Machine-learning estimates for known or invented materials (not calculations).

hexagonal In$_2$Se$_3$(10-10) on hexagonal AlN(11-20) by ML-r²SCAN+rVV10 with HSE06 band edges => valence-band edge of In$_2$Se$_3$ above that of AlN 1.06 eV
orthorhombic Ag$_3$PSe$_4$(110) on Sr$_2$ZnAs$_2$(110) (I4/mmm) by ML-r²SCAN+rVV10 with HSE06 band edges => valence-band edge of Ag$_3$PSe$_4$ above that of Sr$_2$ZnAs$_2$ -0.87 eV
F-43m AlAs(110) on Pnma Cd2GeAs4(001) by ML-r²SCAN+rVV10 with HSE06 band edges => valence-band edge of AlAs above that of Cd$_2$GeAs$_4$ -0.72 eV
monoclinic Ag$_2$ZnSiO$_4$(010) on zinc-blende BN(110) by ML-r²SCAN+rVV10 with HSE06 band edges => valence-band edge of Ag$_2$ZnSiO$_4$ above that of BN -0.10 eV
cubic RbF(100) on orthorhombic P(010) by ML-r²SCAN+rVV10 with HSE06 band edges => valence-band edge of RbF above that of P -3.06 eV
I4/mmm Ca4Sb2O(001) on I41/a AgTcO4(001) by ML-r²SCAN+rVV10 with HSE06 band edges => valence-band edge of Ca$_4$Sb$_2$O above that of AgTcO$_4$ 2.55 eV
tetragonal Ca$_2$ZnN$_2$(110) on rhombohedral RbErS$_2$(10-11) by ML-r²SCAN+rVV10 with HSE06 band edges (remark: 4f levels left out) => valence-band edge of Ca$_2$ZnN$_2$ above that of RbErS$_2$ 1.56 eV
C2/c Bi2Ti4O11(201) on F-43m GaAs(111)B by ML-r²SCAN+rVV10 with HSE06 band edges => valence-band edge of Bi$_2$Ti$_4$O$_{11}$ above that of GaAs -2.97 eV
monoclinic Cu$_2$GeS$_3$(010) on chalcopyrite MgGeP$_2$(110) by ML-r²SCAN+rVV10 with HSE06 band edges => valence-band edge of Cu$_2$GeS$_3$ above that of MgGeP$_2$ 0.55 eV
cubic PrN(100) on tetragonal PbClF(001), coincidence cell 2 by ML-r²SCAN+rVV10 with HSE06 band edges (remark: 4f levels left out) => valence-band edge of PrN above that of PbClF 4.02 eV
trigonal CaCd$_2$P$_2$(10-11) on rhombohedral Ba$_3$As$_2$O$_8$(01-12), coincidence cell 2 by ML-r²SCAN+rVV10 with HSE06 band edges => valence-band edge of CaCd$_2$P$_2$ above that of Ba$_3$As$_2$O$_8$ 3.98 eV
cubic Ca$_3$SnO(100) on tetragonal BaTiO$_3$(100) by ML-r²SCAN+rVV10 with HSE06 band edges => valence-band edge of Ca$_3$SnO above that of BaTiO$_3$ 3.98 eV
orthorhombic SiSe$_2$(010) on orthorhombic Sb$_2$Se$_3$(100), coincidence cell 2 by ML-r²SCAN+rVV10 with HSE06 band edges => valence-band edge of SiSe$_2$ above that of Sb$_2$Se$_3$ -0.87 eV
Fddd Ag2SO4(001) on C2/m Al2O3(100) by ML-r²SCAN+rVV10 with HSE06 band edges => valence-band edge of Ag$_2$SO$_4$ above that of Al$_2$O$_3$ 0.68 eV
tetragonal AlInP$_2$(001) [zincblende (100)] on tetragonal Ba$_3$TiS$_5$(001) by ML-r²SCAN+rVV10 with HSE06 band edges => valence-band edge of AlInP$_2$ above that of Ba$_3$TiS$_5$ 0.18 eV
I-42m Ag2ZnSnS4(001) on P21/m ZrS3(001) by ML-r²SCAN+rVV10 with HSE06 band edges => valence-band edge of Ag$_2$ZnSnS$_4$ above that of ZrS$_3$ 1.28 eV
F-43m CdS(100) on Pnma GeSe(001) by ML-r²SCAN+rVV10 with HSE06 band edges => valence-band edge of CdS above that of GeSe -1.23 eV
tetragonal AlGaAs$_2$(112) [zincblende (110)] on ilmenite-type CaSnO$_3$(0001) by ML-r²SCAN+rVV10 with HSE06 band edges => valence-band edge of AlGaAs$_2$ above that of CaSnO$_3$ 0.58 eV
cubic LiBr(100) on monoclinic InGa$_3$N$_4$(010) [wurtzite (11-20)] by ML-r²SCAN+rVV10 with HSE06 band edges => valence-band edge of LiBr above that of InGa$_3$N$_4$ -1.38 eV
P63/mmc MoSe2(0001) on R-3c IrF3(0001) by ML-r²SCAN+rVV10 with HSE06 band edges => valence-band edge of MoSe$_2$ above that of IrF$_3$ 0.24 eV
cubic BaSnO$_3$(100) on cubic GaAs(110) by ML-r²SCAN+rVV10 with HSE06 band edges => valence-band edge of BaSnO$_3$ above that of GaAs -2.31 eV
rhombohedral LaAlO$_3$(0001) on trigonal BaSb$_2$O$_6$(11-20) by ML-r²SCAN+rVV10 with HSE06 band edges => valence-band edge of LaAlO$_3$ above that of BaSb$_2$O$_6$ 0.88 eV
cubic AgCl(100) on α-CaF$_2$(110) by ML-r²SCAN+rVV10 with HSE06 band edges => valence-band edge of AgCl above that of CaF$_2$ 3.68 eV
cubic KCl(100) on trigonal PtS$_2$(0001) by ML-r²SCAN+rVV10 with HSE06 band edges => valence-band edge of KCl above that of PtS$_2$ -1.48 eV